## IrGaS in Pca21, (100) surface
ML-r2SCAN+rVV10 results
E_vac − E_VBM: 5.16 eV

## FrMg2ScSe2S2 in P-3m1, (01-12) surface
ML-DFT (r2SCAN) results
E_vac − E_VBM: 4.81 eV

## lanthanum dititanate in #12, (20-1) surface
ML-DFT (r2SCAN) results
E_vac − E_VBM: 6.39 eV

## NTeBr in Pnma, (101) surface
ML-r2SCAN+D4 results
E_vac − E_VBM: 6.27 eV

## scandium oxide fluoride in #12, (100) surface
ML-r2SCAN+rVV10 results
E_vac − E_VBM: 7.88 eV

## Ba2Cu2HfSe5 in C2/m, (10-1) surface
ML-DFT (r2SCAN) results
E_vac − E_VBM: 4.57 eV

## CrLaTe3 in #62, (101) surface
ML-r2SCAN+rVV10 results
E_vac − E_VBM: 4.92 eV

## AlIn3Se2Sn2 in #5, (110) surface
ML-DFT (r2SCAN) results
E_vac − E_VBM: 4.78 eV

## Cs3O5Re in #147, (11-20) surface
ML-DFT (r2SCAN) results
E_vac − E_VBM: 3.89 eV

## HfLa2O6V in #82, (100) surface
ML-DFT (r2SCAN) results
E_vac − E_VBM: 2.78 eV

## Al9BO19Pb2 in #8, (010) surface
ML-DFT (r2SCAN) results
E_vac − E_VBM: 6.93 eV

## CeO4RbSn in #125, (110) surface
ML-DFT (r2SCAN) results
E_vac − E_VBM: 2.60 eV

## Rb2CdSnTe4 in I-42m, (110) surface
ML-r2SCAN+rVV10 results
E_vac − E_VBM: 3.38 eV

## AgCF3O3Te in #148, (12-32) surface
ML-r2SCAN+rVV10 results
E_vac − E_VBM: 6.38 eV

## CuLu3Se7Si in #173, (10-10) surface
ML-DFT (r2SCAN) results
E_vac − E_VBM: 5.62 eV

## Cd5Sn2Te4 in #62, (100) surface
ML-r2SCAN+rVV10 results
E_vac − E_VBM: 4.82 eV

## F2LuO2Y in #160, (11-20) surface
ML-DFT (r2SCAN) results
E_vac − E_VBM: 5.67 eV

## HgZnSeTe in R3m, (11-20) surface
ML-r2SCAN+rVV10 results
E_vac − E_VBM: 5.43 eV

## Br8KNaPu2 in #10, (001) surface
ML-r2SCAN+rVV10 results
E_vac − E_VBM: 5.42 eV

## Na3S3SbTe in #160, (11-20) surface
ML-r2SCAN+rVV10 results
E_vac − E_VBM: 4.54 eV

## CaSe4Zn3 in #215, (100) surface
ML-r2SCAN+rVV10 results
E_vac − E_VBM: 5.71 eV

## BaCaO6Pb2 in #31, (010) surface
ML-DFT (r2SCAN) results
E_vac − E_VBM: 6.20 eV

## H10N4NiS2Te8 in #2, (001) surface
ML-r2SCAN+rVV10 results
E_vac − E_VBM: 4.49 eV

## AlKSe4Zn2 in #36, (011) surface
ML-DFT (r2SCAN) results
E_vac − E_VBM: 5.49 eV